Machine-learning estimates, not calculations

Task: estimate the surrogate HSE06 result for a complex of the Y-on-Ge substitution and In occupying one Ge site at nearest-neighbour separation in α-Ge (remark: shallow levels aren't counted).
Answer: thermodynamic charge transition level (-1/-2) from the valence band 0.53 eV